Estimates from a network trained on simulations (not calculations).

Compound & Space group & Method & Bulk modulus K [GPa] \\
\hline
FrSr2MnTlSb3 & Pnma, no. 62 & ML-DFT (r2SCAN) & 25.1 \\
Y2Ho2Ti3O12 & P21/c & ML-DFT (r2SCAN) & 190 \\
LiMg3Ag4Sn3Pd3 & R3m, no. 160 & ML-DFT (r2SCAN) & 92 \\
Ta4Nb6AlNiW14 & Cmmm, no. 65 & ML-DFT (r2SCAN) & 255 \\